Output of a DFT surrogate for possibly hypothetical materials (not simulated directly)

Calculations on Ti4GaSe2 in Cmcm with ML-r²SCAN yield a hydrostatic bulk modulus of 110 GPa.
With ML-r²SCAN, we obtain for Sr5(AsO4)3Cl in P63/m a zero point energy of 61.8 meV/atom.
Calculations on LiBaTaO4 in P31c with ML-r²SCAN yield a total infrared intensity of 4422 km/mol.
With ML-r²SCAN, we obtain for Pb4GeSbTe2 in P2/m an interband ε2 (0.5 eV) of 22.9.
With ML-r²SCAN, we obtain for Ga2Cu2Pb in P4/mbm an absorption of a small sphere in water (700 to 1350 nm) of 1.69 μm²/μm³.
With ML-r²SCAN, we obtain for BaCa2AuIn in I4mm an interband ε2 (5 eV) of 4.66.
With ML-r²SCAN, we obtain for CaYAgPd2 in P42/mnm a reflectance (650 nm) of 57.1 %.
Calculations on K6Mg3Tl2Hg9S8 in C2/m with ML-r2SCAN shifted to the HSE06 gap + spin-orbit coupling yield a predicted onset above band gap of 0.431 eV.
With ML-r²SCAN, we obtain for YRh2SnAs in I4mm an elastic constant (C33) of 184 GPa.
Calculations on Ge9H13NO4 in Cc with ML-r2SCAN+rVV10 shifted to the HSE06 gap yield an efficiency of an ideal solar cell 0.5 μm thick by direct absorption of 0.4 %.
With ML-r²SCAN, we obtain for Hf6In3Ag6Pd8Au10 in Cmmm an elastic constant (C33) of 194 GPa.
Calculations on ScTi3As2 in C2/m with ML-r²SCAN yield a lowest plasma frequency of 1.50 eV.
Calculations on barium chlorobromide (BaBrCl) in P4/nmm with ML-r2SCAN+rVV10 and r2SCAN yield a strongest infrared line's intensity of 172 km/mol.
With ML-r²SCAN, we obtain for Er9Zr6Ni3Au2 in P-43m (remark: 4f moments left out) a log moment slope with log volume of 4.01.
With ML-r²SCAN, we obtain for AgMgRhF6 in P-31c a hole Frohlich coupling of 7.3.
With ML-r²SCAN, we obtain for Ta4NiRh in I422 a lowest plasmon of 19.7 eV.
With ML-r²SCAN, we obtain for Zr3O3N2 in Cm a hole polaron binding of 222 meV.
With ML-r2SCAN+rVV10, we obtain for C8H8AgLu3O3 in P-1 a cohesive energy of 5.46 eV/atom.
With ML-r²SCAN, we obtain for Y6SbMn2Se3 in C2/m a wavelength (dip in reflectance) of 497 nm.
With ML-r2SCAN+rVV10, we obtain for the cubic CrN(100)/sillenite-type Bi12GeO20(110) interface an interface dipole of 0.16 eV.
With ML-r²SCAN, we obtain for CaY3Ru in P1 a resistivity times mean free path along best axis of 33.0 ×10⁻¹⁶ Ω m².
With ML-r²SCAN, we obtain for Ga4Fe4CuPt4 in I4/mmm an elastic constant (C11) of 241 GPa.
Calculations on BaZn2Cr9 in Pmmm with ML-r²SCAN yield a resistivity times mean free path of 50.9 ×10⁻¹⁶ Ω m².
With ML-r²SCAN, we obtain for CsPbSb in P3m1 a vibrational free energy (600 K) of -294 meV/atom.